Within ML-r2SCAN meta-GGA, BHfTh₂ in P4/mmm is found to have a ρ(300 K) of 42.6 uOhm cm.

Within ML-HSE06 hybrid DFT, BaCaLi₂P₂ in P4/mmm is found to have an optical permittivity ε_opt of 7.32.